The numbers that follow are not calculations or measurements: all are machine-learned estimates of what the specified method would give. Some random noise has been added.

For reference, the ML-r2SCAN solute segregation energy (energy with the dopant at its preferred interface site less that with it in the semiconductor) for interstitial tungsten at the interface of SiGe(001) with an overlayer of Ca5Ge3 (remark: an idealized interface) is about -1.0 eV.
In ML-r2SCAN, the interface segregation energy (referenced to the dopant inside the semiconductor, negative if the best interface site attracts it) associated with the Ti/Si(110) heterointerface hosting antimony occupying one Si site (remark: an idealized interface) is -1.3 eV.
Density functional theory with ML-r2SCAN puts the interface segregation energy for germanium on the Si sublattice at the interface of Cu on Si(111) (remark: an idealized interface) at -0.1 eV.
Using ML-r2SCAN, we find that the interfacial segregation energy (energy at the preferred interface site, taking the semiconductor interior as zero) for the Er (hcp)/Si(110) interface with a single nitrogen atom replacing Si (remark: an idealized interface) is -3.5 eV.
In this work, the bulk-to-interface transfer energy (dopant energy at the best interface site minus that in the semiconductor) for beryllium occupying one Ge site placed at the NbIr3-on-Ge(001) interface (remark: an idealized interface) at the ML-r2SCAN level is -1.23 eV.
Going by ML-r2SCAN, the segregation energy per atom (most stable interface position minus a position inside the semiconductor) for an interstitial molybdenum atom sitting between the Ca film and the Ge(001) surface (remark: an idealized interface) should be about -2.4 eV.
For a system consisting of Ti5Ge3 on Ge(001) with the Ru_i defect at the interface (remark: an idealized interface), the ML-r2SCAN segregation energy (negative when the best interface site is more stable than a site inside the semiconductor) is -3.2 eV.
The ML-r2SCAN prediction for the solute segregation energy (energy with the dopant at its preferred interface site less that with it in the semiconductor) of interstitial nitrogen at the boundary between SiGe(001) and a film of alpha-FeSi2 (remark: an idealized interface) is about -1.60 eV.
Turning to indium on the Si sublattice at the interface between Al2O3 and Si3Ge(001) (remark: an idealized interface; a learned potential made the glass), the ML-r2SCAN segregation energy (best interface site versus semiconductor bulk, negative values favour pile-up) amounts to -0.9 eV.
We report the ML-r2SCAN minimum segregation energy (interface minus semiconductor interior, at the most favourable site) for tellurium occupying one Si site sitting between the Ta film and the Si(110) surface (remark: an idealized interface) as about -2.0 eV.
Property: best-site segregation energy (interface minus semiconductor interior); system: Si0.9Ge0.1O2 on Si(001) with the aluminum-on-Si substitution at the interface (remark: an idealized interface; a learned potential made the glass); ML-r2SCAN value: -0.8 eV.
Within ML-r2SCAN, the segregation energy (minimum dopant energy over interface sites minus its energy within the semiconductor) for the titanium interstitial at the interface that Si(111) forms with ScNiSi (remark: an idealized interface) comes to about -0.39 eV.
ML-r2SCAN | the Nb3Ir (relaxed from COD 4124664)/Si(111) interface with a single boron atom replacing Si (remark: an idealized interface) | interfacial segregation energy | about -0.9 eV
Note that the ML-r2SCAN segregation energy per atom (most stable interface position minus a position inside the semiconductor) for interstitial sodium at an interface site in the CaSi/Si(110) stack (remark: an idealized interface) is about -0.3 eV.
Method: ML-r2SCAN; property: segregation energy; structure: the magnesium-on-Ge substitution at the boundary between Ge(001) and a film of V (remark: an idealized interface); value: -1.7 eV.
Note that the ML-r2SCAN interfacial segregation energy (energy at the preferred interface site, taking the semiconductor interior as zero) for an interstitial gold atom at the interface of Ge(110) with an overlayer of Ag (fcc) (remark: an idealized interface) is -1.86 eV.
Density functional theory with ML-r2SCAN puts the solute segregation energy (energy with the dopant at its preferred interface site less that with it in the semiconductor) for an interface between SnO2 and Si(001) containing a substitutional gallium atom (remark: an idealized interface; a learned potential made the glass) at about 0.1 eV.
ML-r2SCAN predicts the segregation energy for an interstitial manganese atom at the Si(111) face beneath a layer of Cr (remark: an idealized interface) to be about -3.18 eV.
